Estimates for ideal, clean interfaces

| Compound | Theory | Remark | Interface separation energy [J/m²] |
|---|---|---|---|
| NbGe₂(101̄1) deposited on YCu₅(101̄0) | ML-r²SCAN+rVV10 | - | 2.6 |
| SmRh(100) deposited on Pd₃Sn(111) | ML-r²SCAN+rVV10 | - | 3.2 |
| P4/nmm TaMoN(001) on P42/mnm TiO2(100) | ML-r²SCAN+rVV10 | this method failed a lab check: work of separation | 1.9 |
| ScAs(100) deposited on ZrGe₂(001) | ML-r²SCAN+rVV10 | - | 1.4 |